Properties predicted by machine learning for possibly hypothetical materials.

ML-r²SCAN run on BPt6Au (space group P4/mmm) finished: interband ε2 (1.5 eV) = 27.3
ML-r²SCAN run on Ag2Pd2Sn (space group Immm) finished: interband ε2 (1.5 eV) = 9.7
ML-r²SCAN run on SrCaAuGe3 (space group Fmmm) finished: interband ε2 (1.5 eV) = 12.0
ML-r²SCAN run on Ga12PdRu10Rh (space group Immm) finished: interband ε2 (1.5 eV) = 6.5
ML-r²SCAN run on Sc4InGe3Rh8 (space group C2/m) finished: interband ε2 (1.5 eV) = 23.7
ML-r²SCAN run on La4Si3Ag8SnGe4 (space group P-6m2) finished: interband ε2 (1.5 eV) = 19.5
ML-r²SCAN run on Sc12Al3SnRu2C6 (space group Amm2) finished: interband ε2 (1.5 eV) = 21.8
ML-r²SCAN run on Y2Au (space group I4/mcm) finished: interband ε2 (1.5 eV) = 22.2
ML-r²SCAN run on Ac3Ru3Si2 (space group Cmcm) finished: interband ε2 (1.5 eV) = 25.9
ML-r²SCAN run on CaScInB3N3 (space group P4/mmm) finished: interband ε2 (1.5 eV) = 7.4
ML-r²SCAN+rVV10 run on Ca3In8Sb6Rh3 (space group P4mm) finished: interband ε2 (1.5 eV) = 23.6
ML-r²SCAN+rVV10 run on Tm5SnBi4 (space group I4/m) finished: interband ε2 (1.5 eV) = 12.4
ML-r²SCAN run on Ir2RuSn4 (space group R-3m) finished: interband ε2 (1.5 eV) = 19.5
ML-r²SCAN run on ScZrP2 (space group R-3m) finished: interband ε2 (1.5 eV) = 6.7
ML-r²SCAN run on LaMg2Cu3 (space group Cmcm) finished: interband ε2 (1.5 eV) = 23.9
ML-r²SCAN run on Sr3TbY2Ni30 (space group Cm) finished: interband ε2 (1.5 eV) = 27.8
ML-r²SCAN run on Gd3CaGe2 (space group Immm) finished: interband ε2 (1.5 eV) = 15.8
ML-r²SCAN run on Hf5ZrCo6 (space group Immm) finished: interband ε2 (1.5 eV) = 12.3
ML-r²SCAN run on Hf5NbSi2 (space group I4/mmm) finished: interband ε2 (1.5 eV) = 26.8
ML-r²SCAN run on Nb6MnPd (space group I4/mmm) finished: interband ε2 (1.5 eV) = 40.7
ML-r²SCAN run on Cu2C (space group I4/mcm) finished: interband ε2 (1.5 eV) = 10.5
ML-r²SCAN run on SrInGe (space group Imm2) finished: interband ε2 (1.5 eV) = 18.0
ML-r²SCAN+rVV10 run on Y2TiSb (space group R-3m) finished: interband ε2 (1.5 eV) = 17.8
ML-r²SCAN run on La3Mg3Cu2Ru4 (space group I4mm) finished: interband ε2 (1.5 eV) = 30.4
ML-r²SCAN run on La2Ag2Zn15 (space group R-3m) finished: interband ε2 (1.5 eV) = 30.5
ML-r²SCAN run on Co2IrSn4 (space group R-3m) finished: interband ε2 (1.5 eV) = 19.5
ML-r²SCAN run on GaIrAlZn (space group Pmmm) finished: interband ε2 (1.5 eV) = 12.5
ML-r²SCAN run on Sc2V4Ga6Cu6Pt3 (space group Cmcm) finished: interband ε2 (1.5 eV) = 28.6
ML-r²SCAN run on Sr2PdGa2 (space group C2/m) finished: interband ε2 (1.5 eV) = 18.5
ML-r²SCAN run on Zr6OSe (space group R-3m) finished: interband ε2 (1.5 eV) = 26.3
ML-r²SCAN run on ZrPd5Ta2 (space group Pbam) finished: interband ε2 (1.5 eV) = 25.4
ML-r²SCAN run on AlV2Cr3Ga6C (space group R3m) finished: interband ε2 (1.5 eV) = 26.1